Machine-learning estimates, not calculations

Task: estimate the estimated r2SCAN+rVV10 result for the Na(110) [Im-3m]/Ta3B2(110) [P4/mbm] interface.
Answer: work of separation W_sep 1.64 J/m2

Q: What does estimated r2SCAN+rVV10 give for P6/mmm VB2(10-12) on Pnma Cr3C2(001)?
A: The work of separation W_sep is 4.86 J/m2.